Surrogate-model predictions

[ML-estimated HSE06] polar orthorhombic HfO2 (space group Pca21), tantalum on the hafnium site neighboring a copper interstitial (Ta_Hf–Cu_i) (remark: shallow levels aren't counted): transition level above valence band (-1/-2) = 5.12 eV